Machine-learning estimates, not calculations

ML-predicted r2SCAN+rVV10 run on rhombohedral La₄Ti₃O₁₂(0001)/cubic InSb(111)A finished: interfacial work of separation = 0.8 J m-2
ML-predicted r2SCAN+rVV10 run on fcc Rh(111)/CsCl-type NdCd(111) finished: interfacial work of separation = 3.85 J m-2
ML-predicted r2SCAN+rVV10 run on hexagonal NiSb(101̄0)/C15 HfMo₂(110) finished: interfacial work of separation = 3.73 J m-2
ML-predicted r2SCAN+rVV10 run on D022 NbGa₃(001)/rhombohedral RbNdSe₂(101̄4) (remark: this method failed a lab check: work of separation) finished: interfacial work of separation = 0.85 J m-2
ML-predicted r2SCAN+rVV10 run on monoclinic TaAs₂(101̄)/trigonal CaMg₂N₂(101̄1) (remark: this method failed a lab check: work of separation) finished: interfacial work of separation = 0.76 J m-2
ML-predicted r2SCAN+rVV10 run on fluorite-type PtIn₂(111)/tetragonal BaMoO₄(001) (remark: this method failed a lab check: work of separation) finished: interfacial work of separation = 0.6 J m-2
ML-predicted r2SCAN+rVV10 run on fcc Cu(100)/β′-NbRu(101) finished: interfacial work of separation = 4.01 J m-2
ML-predicted r2SCAN+rVV10 run on hexagonal Ti₂InN(0001)/cubic LiBr(100) (remark: this method failed a lab check: work of separation) finished: interfacial work of separation = 0.81 J m-2
ML-predicted r2SCAN+rVV10 run on cubic LaNi₂(110)/cubic Pd₃Sn(111) finished: interfacial work of separation = 2.92 J m-2
ML-predicted r2SCAN+rVV10 run on NiAs-type RhTe(101̄0)/AlB2-type YSi₂(101̄0) finished: interfacial work of separation = 1.63 J m-2
ML-predicted r2SCAN+rVV10 run on P6/mmm HfB2(10-11) on Im-3m Fe(100) finished: interfacial work of separation = 4.42 J m-2
ML-predicted r2SCAN+rVV10 run on B2 TiRe(111)/scheelite CaWO₄(112) (remark: this method failed a lab check: work of separation) finished: interfacial work of separation = 1.76 J m-2